amorphous As16Si12Ge16Te52Se4 was studied in ML-HSE (remark: a learned potential made the glass), where its predicted band gap excluding tail states equals 1.5 eV.